Estimated by a model fitted to DFT

compound; method; remark; result
rhombohedral Ni3S2 (21-31)/orthorhombic NbB (001); estimated r2SCAN+rVV10; -; work of interfacial separation 2.5 J/m2
tetragonal IrO2 (110)/hexagonal Sc2O2S (0001); estimated r2SCAN+rVV10; this method failed a lab check: work of separation; work of interfacial separation 1.1 J/m2
scheelite-type SrMoO4 (112) with an Ag (001) overlayer; estimated r2SCAN+rVV10; this method failed a lab check: a work of adhesion's change between two substrates; work of separation (WoS) 0.6 J/m2
trigonal V6C5 (0001)/tetragonal ZrO2 (100); estimated r2SCAN+rVV10; this method failed a lab check: work of separation; work of interfacial separation 1.5 J/m2
cubic ZrB12 (111)/cubic TbHg (111); estimated r2SCAN+rVV10; -; work of interfacial separation 4 J/m2
P63/mmc Ru2B3(10-12) on P63/mmc MoSe2(0001); estimated r2SCAN+rVV10; this method failed a lab check: work of separation; work of interfacial separation 0.9 J/m2
tetragonal RuO2 (101)/cubic TmTl (110); estimated r2SCAN+rVV10; -; work of interfacial separation 3.3 J/m2
F-43m NbRuSb(110) on P42/nmc HfO2(100); estimated r2SCAN+rVV10; -; work of interfacial separation 1.9 J/m2
Fm-3m Al(100) on Cmc21 Ca3Ti2O7(100); estimated r2SCAN+rVV10; this method failed a lab check: work of separation; work of interfacial separation 1.4 J/m2
hexagonal Zr (10-10)/tetragonal TaTe4 (100); estimated r2SCAN+rVV10; -; work of interfacial separation 2.3 J/m2
rock salt-type TiC (001) with a Pb (001) overlayer; estimated r2SCAN+rVV10; this method has passed no lab check, and failed one on pairs that react; work of separation (WoS) 1 J/m2
P-3m1 TiSe2(0001) on P63/mmc WS2(0001); estimated r2SCAN+rVV10; this method failed a lab check: work of separation; work of interfacial separation 0.3 J/m2
TiO2 (100) (P4_2/mnm)/tetragonal CsN3 (112); estimated r2SCAN+rVV10; -; work of interfacial separation 0.6 J/m2
monoclinic Pt3Si (11-1)/cubic Ge (100); estimated r2SCAN+rVV10; this method failed a lab check: work of separation; work of interfacial separation 2.5 J/m2
R-3m PtCoO2(01-12) on Pa-3 RuTe2(100); estimated r2SCAN+rVV10; this method failed a lab check: work of separation; work of interfacial separation 1.4 J/m2
cubic ZrOS (110)/tetragonal Pb2ZrTiO6 (100) [perovskite (110)]; estimated r2SCAN+rVV10; -; work of interfacial separation 1.7 J/m2